To the reader: each result here is what a machine-learned model estimates the named functional would give, not a calculation or measurement. Some random noise has been added.

[ML-HSE06] The complex binding energy (sum of the two neutral formation energies minus that of the neutral pair) for substitutional Cl on the Se site in the first coordination shell of a vacancy left by a missing Mo atom in monolayer MoSe2 is 2.2 eV.
In this work, the relaxed work of separation (cost per unit area of detaching the film, with the impurity on the more favourable face) for Ba(110)/anti-CdI2-type Ta2C(01-11) with 1.1e15 B atoms per square centimetre between film and substrate (remark: this method has passed no lab check, and failed one on pairs that react) at the ML-r2SCAN+rVV10 level is 2.6 J/m2.
The relaxed separation work for an interface holding 0.38 ML of C between Ni(001) and Pd-ended delafossite-type PdCoO2(0001) (remark: not checked against measurements), according to ML-r2SCAN, is about 3.7 J/m2.
ML-HSE06 puts the complex binding energy (sum of the two neutral formation energies minus that of the neutral pair) for the first-neighbour pair formed by substitutional Na on the Ge site and a single Co interstitial in SiGe at 3.00 eV.
In the ML-HSE06 description of a vacancy on the Si sublattice in zircon, ZrSiO4 after capturing the F_i defect, the binding energy (energy released when two neutral defects form a neutral pair) is 4.15 eV.
Method: ML-HSE06; property: pairwise binding energy; structure: vanadium substituting for Si directly beside Nb occupying one Si site in Si (remark: all defects neutral); value: 2.0 eV.
The ML-HSE06 number for the neutral-pair binding energy (positive when the pair is more stable than its separate neutral parts) of substitutional F on the Ge site paired with Mn on the Si sublattice at nearest-neighbour distance in SiGe, ordered as zinc blende (the real alloy is random) is 2.34 eV.
For a monovacancy with three Be and one B substituted in its first shell in germanium, we find the ML-HSE06 total binding energy (fully separated minus clustered, neutral charge states throughout) to be 1.7 eV.
In the case of a complex of Bi occupying one As site and one Si atom in place of a host B atom at nearest-neighbour separation in zinc-blende BAs, the binding energy (neutral pair relative to its separate neutral parts, positive if bound) from ML-HSE06 is about -0.12 eV.
Estimated defect-defect binding energy for an interstitial F atom and the S interstitial side by side in anatase TiO2 (remark: all defects neutral) (ML-HSE06): about 1.0 eV.
In the ML-r2SCAN description of the PtGe2/Si(110) heterointerface hosting a substitutional Bi atom (remark: an idealized interface), the segregation energy per atom (most stable interface position minus a position inside the semiconductor) is -1.49 eV.
Note on a pair of adjacent defects in SiGe, ordered as zinc blende (the real alloy is random) comprising substitutional Ca on the Si site and Bi substituting for Si: neutral-state binding energy with ML-HSE06 is about 1.04 eV.
